Surrogate-model predictions

I4/mmm WSi2(001) on Cmcm Zr3AlN(021) was studied in estimated r2SCAN+rVV10, where its interfacial work of separation equals 4 J/m^2.

a film of tetragonal MnO2(101) on TiO2(101) (P42/mnm) was studied in estimated r2SCAN+rVV10, where its interfacial work of separation equals 3.1 J/m^2.